Estimates, from a fitted model

Table. ML-estimated band gap E_g [eV].
Cmcm PrDySe3, 1.6
Na2Al2MnTe5, 2.0
MgCsN, 1.6
Fdd2 AgGaGe0.96Si0.04S4, 2.9
InSb0.05As0.95, 0.36
SnSe0.9K0.1, 1.0
NaP2S10Sb3, 2.1
Ga8Pr15N25, 2.1